Formula  Symmetry  Method  Estimated direct band gap [eV]
Zr(CO₃)₂ (zirconium dicarbonate)  P3̄  ML-r2SCAN  4.20
ordered Mg₀.₇₅Hg₀.₂₅Se  Pmn2₁  ML-r2SCAN  2.11
Pd₂Y₂USe₆  C2/m  ML-r2SCAN+rVV10  0.49
SrAlF₅ (strontium pentafluoroaluminate)  P2₁2₁2₁  ML-r2SCAN  8.33